Surrogate-model predictions

- Pt$_{3}$Si (110)/Y$_{2}$C (0001) stack: surrogate r²SCAN+rVV10 interface separation energy 3.93 J m⁻²